Machine-learning estimates, not calculations

ML-estimated HSE06 run on α-quartz SiO2, O on Si's site next to a vacancy of O (remark: shallow levels aren't counted) finished: ε(-1/-2) referenced to the valence band edge = 6.33 eV